Formula	Symmetry	Functional	Elastic constant (C13) [GPa]
trigonal Ge5Te3	P-3m1	ML-r2SCAN+rVV10	18
monoclinic N7Pd12Sc2	C2/m	ML-DFT-r2SCAN	135
orthorhombic AgInIrZr	Pnma	ML-DFT-r2SCAN	113
trigonal Ag2CuLa6Rh2Si3	P3m1	ML-DFT-r2SCAN	48
Nd2NiSn	Cmcm	ML-DFT-r2SCAN	54
TaAl2Ag	Pmmn	ML-DFT-r2SCAN	90
tetragonal IrNb4Rh2Te18Zr2	P4/mmm	ML-r2SCAN+rVV10	21
hexagonal CuReSb	P-62m	ML-DFT-r2SCAN	104